{"compound": "B4 O1 Zn3", "space_group": "R-3m, rhombohedral", "method": "ML-PBEsol", "phonon-limited resistivity at 300 K [μΩ cm]": 16}